Surrogate-model predictions

According to estimated r2SCAN+rVV10, Y2C3 (100) on top of YbHg (100) has an interfacial work of separation of 2.2 J/m^2.

According to estimated r2SCAN+rVV10, LaPt2 (100) on top of ThN (100) has an interfacial work of separation of 2.18 J/m^2.

According to estimated r2SCAN+rVV10, P6/mmm ThNi2(10-11) on P2/c GdTaO4(001) (remark: this method failed a lab check: work of separation) has an interfacial work of separation of 1.58 J/m^2.

At the estimated r2SCAN+rVV10 level, P6/mmm SrAg5(0001) on Im-3m V(100) shows an interfacial work of separation of 2.85 J/m^2.

According to estimated r2SCAN+rVV10, Pm-3m Ba3SnO(100) on Amm2 BaTiO3(100) (remark: this method failed a lab check: work of separation) has an interfacial work of separation of 2.75 J/m^2.

At the estimated r2SCAN+rVV10 level, Pbam Ca2SnO4(010) on F-43m GaP(110) shows an interfacial work of separation of 0.92 J/m^2.

At the estimated r2SCAN+rVV10 level, Cmcm ZrSi(010) on Fm-3m Pt(100) shows an interfacial work of separation of 5.07 J/m^2.

At the estimated r2SCAN+rVV10 level, Fd-3m YPt2(110) on P21/m ZrS3(001) (remark: this method failed a lab check: work of separation) shows an interfacial work of separation of 1.79 J/m^2.

According to estimated r2SCAN+rVV10, Fd-3m HfW2(110) on F-43m SiC(110) (remark: this method failed a lab check: work of separation) has an interfacial work of separation of 4.76 J/m^2.

At the estimated r2SCAN+rVV10 level, MgCu2 (110) on top of TaNi3 (001) shows an interfacial work of separation of 3.4 J/m^2.

According to estimated r2SCAN+rVV10, TiRe (111) on top of Si (100) (remark: this method failed a lab check: work of separation) has an interfacial work of separation of 5.26 J/m^2.

According to estimated r2SCAN+rVV10, CuTe (001) on top of Ru5Si3 (010) has an interfacial work of separation of 1.42 J/m^2.

According to estimated r2SCAN+rVV10, VIr3 (111) on top of BaTe3 (100) (remark: this method failed a lab check: work of separation) has an interfacial work of separation of 2.05 J/m^2.

According to estimated r2SCAN+rVV10, Pm-3m YZn(100) on P42/mnm ZnF2(100) (remark: this method failed a lab check: work of separation) has an interfacial work of separation of 2.8 J/m^2.

According to estimated r2SCAN+rVV10, NiSi (210) (MnP type) with a CoAl (110) overlayer (remark: this method has passed no lab check, and failed one on pairs that react) has an interfacial work of separation of 3.51 J/m^2.

At the estimated r2SCAN+rVV10 level, Fm-3m HfN(100) on P-3m1 BaMg2P2(0001) (remark: this method failed a lab check: work of separation) shows an interfacial work of separation of 1.02 J/m^2.

According to estimated r2SCAN+rVV10, Sb (0001) on top of GaSb (111)B (remark: this method failed a lab check: work of separation) has an interfacial work of separation of 0.44 J/m^2.

At the estimated r2SCAN+rVV10 level, Ti (0001) on top of TiPtSn (100) (remark: this method failed a lab check: work of separation) shows an interfacial work of separation of 3.56 J/m^2.

According to estimated r2SCAN+rVV10, InTaO4 (010) (wolframite type) with a Bi (0001) overlayer (remark: this method failed a lab check: a work of adhesion's change between two substrates) has an interfacial work of separation of 0.49 J/m^2.

At the estimated r2SCAN+rVV10 level, Pm-3n V3Si(110) on C2/m Sc2Si2O7(010) (remark: this method failed a lab check: work of separation) shows an interfacial work of separation of 2.14 J/m^2.

According to estimated r2SCAN+rVV10, Fm-3m Ir(100) on R-3m YOF(0001) (remark: this method failed a lab check: work of separation) has an interfacial work of separation of 0.47 J/m^2.

At the estimated r2SCAN+rVV10 level, Ni3Si (111) on top of YSi (010) shows an interfacial work of separation of 2.77 J/m^2.

At the estimated r2SCAN+rVV10 level, Na3OCl (100) on top of PtGeSe (100) shows an interfacial work of separation of 1.46 J/m^2.

According to estimated r2SCAN+rVV10, FeAl3Si2 (001) on top of VP (10-10) has an interfacial work of separation of 2.72 J/m^2.